TiAl(101) on Ca-ended CaZrO3(010) (orthorhombic perovskite structure) by ML-r2SCAN+rVV10 with HSE06 band edges → electron barrier 1.00 eV